Output of a DFT surrogate for materials that may not exist.

When Cs$_2$PbCr$_2$O$_8$ in R$\bar{3}$m is calculated with ML-r²SCAN shifted to the HSE06 gap, the birefringence at 589 nm is 0.042.
We ran ML-r²SCAN shifted to the HSE06 gap on Sr$_7$GeTa$_{32}$O$_{88}$ in P312 and found that its birefringence at 589 nm is 0.055.
We ran ML-r²SCAN shifted to the HSE06 gap on LaAg2BiO2Se2 in P4mm and found that its birefringence at 589 nm is 0.155.
We ran ML-r²SCAN+rVV10 shifted to the HSE06 gap on K$_4$AlPo$_2$Bi$_3$ in R$\bar{3}$m and found that its birefringence at 589 nm is 1.14.
When Cr2NiAg2Ge2O9 in R-3m is calculated with ML-r²SCAN+U shifted to the HSE06 gap, the birefringence at 589 nm is 0.0223.
When monoclinic K$_2$SnCl$_6$ is calculated with ML-r²SCAN+rVV10 shifted to the HSE06 gap, the birefringence at 589 nm is 0.0060.
When K$_2$Mo$_2$O$_7$ in C2/c is calculated with ML-r²SCAN shifted to the HSE06 gap, the birefringence at 589 nm is 0.083.
When Na$_2$AgCoF$_6$ in R3 is calculated with ML-r²SCAN shifted to the HSE06 gap, the birefringence at 589 nm is 0.027.
When CaUSi$_2$O$_7$ in C2 is calculated with ML-r²SCAN+U shifted to the HSE06 gap, the birefringence at 589 nm is 0.042.
We ran ML-r²SCAN shifted to the HSE06 gap on Na$_2$BaGeSb$_2$(PO$_4$)$_6$ in C2/m and found that its birefringence at 589 nm is 0.0247.
When Pd$_6$O$_3$BrCl$_5$ in I$\bar{4}$m2 is calculated with ML-r²SCAN shifted to the HSE06 gap, the birefringence at 589 nm is 0.28.
When TlRbSiSeS$_2$ in C2/m is calculated with ML-r²SCAN+rVV10 shifted to the HSE06 gap, the birefringence at 589 nm is 0.178.
We ran ML-r²SCAN+rVV10 shifted to the HSE06 gap on P5H4ClNO in C2 and found that its birefringence at 589 nm is 0.30.
We ran ML-r²SCAN+U shifted to the HSE06 gap on Ba$_3$FeTaO$_7$ in I4mm and found that its birefringence at 589 nm is 0.029.
We ran ML-r²SCAN+rVV10 shifted to the HSE06 gap on CsRbAgAs in P2$_1$/m and found that its birefringence at 589 nm is 0.92.
We ran ML-r²SCAN shifted to the HSE06 gap on Cs3ClO5 in Cmcm and found that its birefringence at 589 nm is 0.029.
When KInBr4 in C2/c is calculated with ML-r²SCAN+rVV10 shifted to the HSE06 gap, the birefringence at 589 nm is 0.030.
When Cs9KAm3SeF29 in Cc is calculated with ML-r²SCAN shifted to the HSE06 gap, the birefringence at 589 nm is 0.0153.
When Co<sub>2</sub>Cr<sub>2</sub>O<sub>12</sub>SSe in Pc is calculated with ML-r²SCAN+U shifted to the HSE06 gap, the birefringence at 589 nm is 0.60.
When C$_5$F$_5$ON$_3$ in P$\bar{1}$ is calculated with ML-r²SCAN+rVV10 shifted to the HSE06 gap, the birefringence at 589 nm is 0.58.
We ran ML-r²SCAN shifted to the HSE06 gap on RbAsO$_3$ in P$\bar{1}$ and found that its birefringence at 589 nm is 0.041.
We ran ML-r²SCAN+U shifted to the HSE06 gap on Cu3Fe3Sc5CrO15 in P-1 and found that its birefringence at 589 nm is 0.26.
We ran ML-r²SCAN shifted to the HSE06 gap on MgTiTeO$_6$ in P$\bar{3}$1c and found that its birefringence at 589 nm is 0.192.
We ran ML-r²SCAN shifted to the HSE06 gap on Mg$_2$CdZnO$_4$ in I$\bar{4}$2m and found that its birefringence at 589 nm is 0.0182.